Neural-network predictions for real and hypothetical materials (not first-principles results).

Calculations on amorphous SiBOx (Si:B = 81:19) with ML-r²SCAN+rVV10 (remark: a learned potential made the glass) yield a Young's modulus of 54 GPa. Calculations on Zr2Ta9Pt2C9 in C2/m with ML-vdW-DF-cx yield a predicted band gap of 0.00 eV. Calculations on a dilute Cu solute in Al in Fm-3m with ML-r²SCAN yield a heat of solution from its element of -0.09 eV. With ML-r²SCAN, we obtain for tetragonal TaInCo2 in P4/mmm, #123 a predicted band gap of 0.00 eV. Calculations on a Fm-3m Li2O (111)/F-43m BAs (111)A junction, fit 2 with ML-r²SCAN+rVV10 (remark: this method failed a lab check) yield a work of separation of 1.68 J/m². With ML-r²SCAN, we obtain for the (213) surface of tetragonal Cu2MgSiS4 in I-42m, #121 (from the bulk band edges) an ionization potential of 5.36 eV. Calculations on a La3S4/α-Ga2O3 (0001) Schottky junction with ML-r²SCAN with HSE06 band edges (remark: this method failed a lab check) yield an electron barrier of 0.31 eV. With ML-r²SCAN and r²SCAN+rVV10, we obtain for orthorhombic ZrFe7TeS8 in Pnn2, #34 a static permittivity of 12.8. Calculations on PbThN in P4/nmm with ML-r²SCAN yield a shear modulus of 27.8 GPa. Calculations on the InAsP (P content 43.75%)/ZnMgSe (Zn content 56.25%) interface, pseudomorphic on InAs(001) with ML-HSE06+SOC (remark: this method failed a lab check) yield a hole barrier from the first layer into the second of 0.86 eV. With ML-DD-r²SCANH with spin-orbit coupling, we obtain for hexagonal Sn3GaS4 in P6_3cm, #185 a predicted band gap of 1.08 eV. Calculations on a Mo2N/InAlAs2 (110) Schottky junction with ML-r²SCAN yield an interface energy of 1.17 J/m². Calculations on Pm-3m SrTiO3(110) on Pnma CaSnO3(010) with ML-r²SCAN+rVV10 with HSE06 band edges yield a valence offset (film less substrate) of 0.59 eV. Calculations on amorphous Ge–Si–Se (12 at.% Ge, 18 at.% Si and 70 at.% Se) with an ML model of a learned potential yield a density of 3.37 g/cm³. With ML-r²SCAN+rVV10, we obtain for the (100) surface of monoclinic Na5Be3ZnGaSe8 in C2/c, #15 a surface energy of 0.42 J/m². Calculations on the Ge/InGaAs (In content 43.75%) interface, pseudomorphic on In0.375Al0.625As(001) with ML-HSE06+SOC (remark: this method failed a lab check) yield a hole barrier from the first layer into the second of 0.60 eV. Calculations on the (210) surface of cubic RaNiSi in P2_13, #198 with ML-r²SCAN yield a work function of 2.82 eV. With ML-r²SCAN and r²SCAN+rVV10, we obtain for trigonal Li2BaSrAsP in P3m1, #156 a static permittivity of 17.7. Calculations on Zr(0001) on Li2O(110) (antifluorite structure) with ML-r²SCAN+rVV10 (remark: this method failed a lab check) yield a work of separation of 1.73 J/m². Calculations on R-3m Sb2Te3 (0001)/I-42d CuGaS2 (103) with ML-r²SCAN+rVV10 with HSE06 band edges yield a valence offset (film less substrate) of 0.49 eV. With ML-r²SCAN+rVV10, we obtain for monoclinic SrBaBSe5 in C2/m, #12 an energy of formation of -1.25 eV per atom. Calculations on the (001) surface of WB in Pnma with ML-r²SCAN yield a surface energy of 2.82 J/m². Calculations on rhombohedral LaMg2AuGe in R-3m, #166 with ML-r²SCAN yield a plasma frequency of 3.70 eV. Calculations on Pm-3m TiRu (100)/Imma MgB7 (001) with ML-r²SCAN+rVV10 with HSE06 band edges (remark: this method failed a lab check) yield an electron barrier of 0.82 eV. With ML-r²SCAN+rVV10, we obtain for Sn(100) on CuAlO2(01−12) (delafossite structure) (remark: this method failed a lab check) a work of separation of 0.65 J/m². Calculations on Fm-3m RbI (100)/Pnma Ca2Si (011) with ML-r²SCAN+rVV10 with HSE06 band edges yield a valence offset (film less substrate) of -4.19 eV. With ML-r²SCAN, we obtain for rhombohedral RbKTa2O6 in R3m, #160 (temperature: 300) a mean lattice thermal conductivity with one isotope of each element at 300 K by the Boltzmann equation in r2SCAN of 5.1 W/(m K). With ML-r²SCAN+rVV10, we obtain for AuTe2Se6 in C2/c an energy of formation of 0.07 eV per atom. Calculations on a neutral O vacancy in Sr2IrNbO6 in P21/c (O-rich) with ML-r²SCAN yield a defect formation energy of 4.48 eV. With ML-r²SCAN+rVV10, we obtain for monolayer GaSe on CuZn(110) a unrelaxed work of separation of 0.35 J/m². Calculations on a ScNi2/BAs (001) Schottky junction with ML-r²SCAN yield an interface energy of 0.45 J/m². With ML-r²SCAN, we obtain for the (111) surface of orthorhombic MoPd2 in Fddd, #70 a surface energy of 2.17 J/m².